MgAu2F12 (C2/c) / ML-r²SCAN / dE_g/dP: -9 meV/GPa
Y3SbTe3S3 (Pnma) / ML-r²SCAN+rVV10 / dE_g/dP: -38 meV/GPa
Zn$_{2}$AlTaO$_{6}$ (C2/c, no. 15) / ML-r²SCAN / dE_g/dP: 15 meV/GPa
BaYAgTe$_{3}$ (C2/m, no. 12) / ML-r²SCAN+rVV10 / dE_g/dP: -69 meV/GPa
Sn(SCN)$_{2}$ (P-1, no. 2) / ML-r²SCAN+rVV10 / dE_g/dP: -117 meV/GPa
C$_{24}$H$_{20}$BCa (P2$_{1}$/m, no. 11) / ML-r²SCAN+rVV10 / dE_g/dP: -74 meV/GPa
Sc$_{2}$(SeO$_{4}$)$_{3}$ (R-3c, no. 167) / ML-r²SCAN / dE_g/dP: 47 meV/GPa
TbSI (R-3m, no. 166) / ML-r²SCAN+rVV10 (remark: 4f levels left out) / dE_g/dP: -107 meV/GPa